Machine-learning estimates, not calculations

Formula	Symmetry	System	Functional	Remark	Result
m-HfO2	-	nearest-neighbor pair of a Mg_Hf substitution and a silver atom occupying a hafnium site	surrogate HSE06	-	fixed-charge binding energy (q = +1) 0.86 eV
2H-MoS2	P63/mmc	Re replacing a Mo atom beside Mg on the Mo site	ML-predicted HSE06	-	fixed-charge binding energy (q = -3) 0.66 eV
bixbyite Sc2O3	-	Ta_Sc-Ta_Sc pair	ML-HSE06	shallow levels aren't counted	E(0/-1) − E_VBM 5.29 eV
tetragonal GeO2	-	interstitial Cu next to interstitial H	estimated HSE06	shallow levels aren't counted	ε(+1/0) above the valence band maximum 3.43 eV
In2O3	Ia-3	-5 state of Li substituting In and migrating via a In vacancy, bixbyite	surrogate r2SCAN	-	hopping barrier for long-range diffusion 1.56 eV
diamond cubic Si	Fd-3m	oxygen on the silicon site beside an indium atom occupying a silicon site	surrogate HSE06	shallow levels aren't counted	ε(0/-1) − E_V 0.99 eV
alpha-quartz SiO2	P3221	extra O atom between lattice sites as a nearest neighbour of one B atom in place of a host Si atom	ML-estimated HSE06	-	defect-pair binding energy for B_Si(0) + O_i(0) → B_Si–O_i(0) 1.99 eV
4H-SiC	P63mc	Sc replacing a Si atom beside O replacing a C atom	ML-estimated HSE06	-	binding energy (attraction positive) for O_C(+2) + Sc_Si(-1) → O_C–Sc_Si(+1) 2.41 eV
wurtzite GaN	P63mc	nearest-neighbor pair of an extra, interstitial Cr atom and C at a N site	surrogate HSE06	-	energy lowering upon pairing, C_N(0) + Cr_i(+2) → C_N–Cr_i(+2) 2.03 eV
ZrO2	-	diffusing Pt interstitials [+1], tetragonal	ML-predicted HSE06	-	migration barrier 1.75 eV
BN	-	Cr interstitial, q = 0, zinc-blende	estimated HSE06	-	migration barrier 2.17 eV
cubic diamond (C)	-	beryllium substituting for carbon next to an oxygen interstitial	surrogate HSE06	-	Fermi-level-dependent binding energy at the valence band's top 4.58 eV
wurtzite AlN	-	1NN complex of substitutional Mo on the Al site with Mg on the Al sublattice	estimated HSE06	-	binding energy for E_F pinned at the conduction band's bottom -0.44 eV
SiGe	F$\bar{4}$3m	interstitial vanadium diffusion, ordered zinc-blende, +1 charge state	surrogate HSE	-	migration barrier 1.26 eV
fluorite CaF2	-	S_F substitutional defect as a nearest neighbour of O on the F sublattice	ML-estimated HSE06	-	binding energy (positive if they attract) (O_F(-1) + S_F(0) → O_F–S_F(-1)) 0.81 eV
zinc-blende AlAs	F-43m	O occupying one As site adjacent to the P_Al substitutional defect	ML-estimated HSE06	shallow levels aren't counted	depth of the 0/-1 level below the CBM 0.42 eV